Surrogate-model predictions

Pd (111) deposited on rock salt-structured NbC (110) / ML-estimated r2SCAN+rVV10 (remark: this method has passed no lab check, and failed one on pairs that react) / interfacial work of separation: 4.21 J m⁻²
hexagonal Nb₂AlC (101̄0) on a body-centered cubic W (100) substrate / ML-estimated r2SCAN+rVV10 / interfacial work of separation: 3.16 J m⁻²